Properties predicted by machine learning for known or invented materials (not simulated directly).

V2RhIrSi2 (Pm, #6) by ML-r2SCAN meta-GGA => mean electron effective mass 0.4 m_e
LiCa3OsO6 (C222_1, #20) by ML-r2SCAN meta-GGA => mean electron effective mass 5 m_e
CsCdP (P6_3mc, #186) by ML-r2SCAN+rVV10 => mean electron effective mass 0.13 m_e
CaMg2SnCl8 (P2/m) by ML-r2SCAN+rVV10 => mean electron effective mass 1.2 m_e
CsLiGa2Br8 (P-3) by ML-r2SCAN+U+rVV10 => mean electron effective mass 0.5 m_e
NaY3V4O15 (R-3, #148) by ML-r2SCAN meta-GGA => mean electron effective mass 6 m_e
CLi3O3PSi (P2_1/c, #14) by ML-r2SCAN+rVV10 => mean electron effective mass 1.3 m_e
ordered ScSeBr0.5Cl0.5 (Pmm2, #25) by ML-r2SCAN+rVV10 => mean electron effective mass 1.3 m_e
GaLaAs2O8 (P-1) by ML-r2SCAN+rVV10 => mean electron effective mass 0.5 m_e
CsAuP2S7 (C2/c, #15) by ML-r2SCAN+rVV10 => mean electron effective mass 2.3 m_e
MgNiPdO4 (Imma, #74) by ML-r2SCAN+U => mean electron effective mass 0.8 m_e
C4H3Cl4O4K (P-1, #2) by ML-r2SCAN+rVV10 => mean electron effective mass 8 m_e
RbSr2IO6 (P-3c1) by ML-r2SCAN meta-GGA => mean electron effective mass 0.6 m_e
C14H20N2AgO2P (Cc, #9) by ML-r2SCAN+rVV10 => mean electron effective mass 5 m_e
Ni6OF11 (P1, #1) by ML-r2SCAN+U => mean electron effective mass 18 m_e
Li2YCuP2 (P3m1) by ML-r2SCAN+rVV10 => mean electron effective mass 0.5 m_e
La2MgN2Cl2 (I4/mmm, #139) by ML-r2SCAN+rVV10 => mean electron effective mass 0.5 m_e
Ba3UN4 (P2/c, #13) by ML-r2SCAN meta-GGA => mean electron effective mass 2.2 m_e
K3AcBi2S6 (C2/m, #12) by ML-r2SCAN+rVV10 => mean electron effective mass 0.6 m_e
Rb3SrMg2F9 (P-3m1, #164) by ML-r2SCAN+U => mean electron effective mass 0.5 m_e
LaLi2O4 (I41/a) by ML-r2SCAN meta-GGA => mean electron effective mass 6 m_e
calcium indate (P4_122, #91) by ML-r2SCAN meta-GGA => mean electron effective mass 0.3 m_e
Ti3B2Cl6F10 (Immm) by ML-r2SCAN+rVV10 => mean electron effective mass 15 m_e
CsMnCrF6 (Imma, #74) by ML-r2SCAN+U => mean electron effective mass 2.4 m_e